Properties predicted by machine learning for real and hypothetical materials (not first-principles results).

ML-r²SCAN predicts that Pd8AgAs2 (Cm, monoclinic) has a plasma frequency of 3.48 eV.
ML-r2SCAN+rVV10 gives VN (100)/BiOCl monolayer a unrelaxed work of separation of 0.42 J/m².
ML-r2SCAN+rVV10 predicts that a (001)-oriented ordered Sr0.5Ca0.5In2Te2S2 surface (Fddd, orthorhombic) has a surface energy of 0.46 J/m².
ML-r²SCAN gives a dilute Li dopant in Mo a heat of solution from its element of 0.99 eV.